Surrogate-model predictions

Calculations on a Li_i interstitial beside a Li_i interstitial in silicon with ML-predicted HSE06 yield a binding energy (attraction positive) for Li_i(+1) + Li_i(+1) → Li_i–Li_i(+2) of -0.39 eV.

Calculations on a complex of B substituting for C and an In atom occupying a C site in 3C-SiC (space group F-43m) with ML-HSE06 yield a charge-conserving binding energy for B_C(0) + In_C(+1) → B_C–In_C(+1) of 1.43 eV.

With estimated HSE06, we obtain for In occupying one Ga site as a nearest neighbour of a single Cl atom replacing As in zinc-blende GaAs (space group F-43m) (remark: shallow levels aren't counted) a transition level below conduction band (+2/0) of 0.46 eV.

Calculations on a complex of barium in place of one indium atom and a selenium atom occupying a phosphorus site in zinc-blende InP with surrogate HSE06 yield a neutral-state association energy of 1.62 eV.

Calculations on migration of the vanadium interstitial in monoclinic HfO2 (space group P21/c) (q=+2) with surrogate HSE06 yield a migration barrier of 3.03 eV.

With estimated r2SCAN, we obtain for Cr_i carrying total charge 0 in β-Ga2O3 a migration barrier of 0.33 eV.

With ML-HSE06, we obtain for the C_i defect as a nearest neighbour of the Zn-on-Al substitution in alpha-Al2O3 (space group R-3c) a Fermi-level-dependent binding energy at the valence band's top of 0.96 eV.

Calculations on a vacancy of O next to interstitial Be in bixbyite In2O3 with surrogate HSE06 yield a binding energy (positive if they attract) (Fermi level at mid-gap) of -1.27 eV.